Estimated by a model fitted to DFT

| Crystal | Theory | Remark | W_sep [J/m2] |
|---|---|---|---|
| I4/mmm NbGa3(101) on F-43m GaSb(110) | ML-estimated r2SCAN+rVV10 | this method failed a lab check: work of separation | 1.58 |
| IrO2(100)/NbB2(10-11) interface | ML-estimated r2SCAN+rVV10 | - | 3.72 |
| WSi2(101)/MgGeAs2(100) interface | ML-estimated r2SCAN+rVV10 | this method failed a lab check: work of separation | 1.63 |
| PbS(110)/MgGeP2(001) interface | ML-estimated r2SCAN+rVV10 | - | 0.62 |
| P4/mcc NbTe4(110) on Pm-3m SrTiO3(110) | ML-estimated r2SCAN+rVV10 | this method failed a lab check: work of separation | 0.34 |
| Fm-3m Al(100) on Cmcm HfSi2(001) | ML-estimated r2SCAN+rVV10 | - | 2.35 |
| NdTe(100)/ScAl3(100) interface | ML-estimated r2SCAN+rVV10 | - | 1.28 |
| K(110)/PrPt2(110) interface | ML-estimated r2SCAN+rVV10 | - | 1.17 |
| YSi(010)/ScRh3(110) interface | ML-estimated r2SCAN+rVV10 | - | 4.16 |
| Pnma GeS(100) on F-43m GaSb(110) | ML-estimated r2SCAN+rVV10 | - | 0.29 |
| Ho(0001)/hexagonal MoS2(0001) interface | ML-estimated r2SCAN+rVV10 | this method failed a lab check: work of separation | 1.82 |
| W5Si3(100)/HfTe2(0001) interface | ML-estimated r2SCAN+rVV10 | - | 1.14 |
| HfMo2(100)/NaMgF3(010) interface | ML-estimated r2SCAN+rVV10 | this method failed a lab check: work of separation | 1.3 |
| YZn(110)/SrCO3(101) interface | ML-estimated r2SCAN+rVV10 | this method failed a lab check: work of separation | 1 |
| P-6m2 TaN(10-10) on Pm-3m PrMg(100) | ML-estimated r2SCAN+rVV10 | - | 2.65 |
| Ca3SnO(110)/Cu2CdSiTe4(110) interface | ML-estimated r2SCAN+rVV10 | - | 1.31 |
| PdSe2(001)/tetragonal GeO2(100) interface | ML-estimated r2SCAN+rVV10 | - | 0.26 |
| Sm(0001)/Hf5Si3(10-10) interface | ML-estimated r2SCAN+rVV10 | - | 2.93 |
| Pd(111) on CaWO4(001) (scheelite structure) | ML-estimated r2SCAN+rVV10 | this method failed a lab check: a work of adhesion's change between two substrates | 0.7 |
| I4/m Nb4N5(100) on Fm-3m NdSe(100) | ML-estimated r2SCAN+rVV10 | - | 1.95 |
| Mg(10-10)/Ti8C5(0001) interface | ML-estimated r2SCAN+rVV10 | - | 3.02 |
| V3B2(201)/KLaTe2(10-14) interface | ML-estimated r2SCAN+rVV10 | this method failed a lab check: work of separation | 1.32 |
| Ti2GaN(0001)/Sb(0001) interface | ML-estimated r2SCAN+rVV10 | - | 2.14 |
| Na(110)/CdF2(110) interface | ML-estimated r2SCAN+rVV10 | this method failed a lab check: work of separation | 1.6 |
| Nb(110)/Si(100) interface | ML-estimated r2SCAN+rVV10 | this method failed a lab check: work of separation | 3.7 |
| I41md TaP(001) on Pm-3m ZrRh3(100) | ML-estimated r2SCAN+rVV10 | - | 5.59 |
| Ta2Se(001)/YN(100) interface | ML-estimated r2SCAN+rVV10 | this method failed a lab check: work of separation | 0.75 |
| LaZn5(10-10)/Ni3Se2(10-11) interface | ML-estimated r2SCAN+rVV10 | - | 2.03 |
| NdTe(100)/KI(100) interface | ML-estimated r2SCAN+rVV10 | this method failed a lab check: work of separation | 0.24 |
| Sr(001) deposited on Nb2C(0001) | ML-estimated r2SCAN+rVV10 | this method has passed no lab check, and failed one on pairs that react | 1.83 |
| MgB2(0001)/TlBiTe2(0001) interface | ML-estimated r2SCAN+rVV10 | this method failed a lab check: work of separation | 0.7 |
| Hf3Te2(001)/Mo2N(101) interface | ML-estimated r2SCAN+rVV10 | - | 1.76 |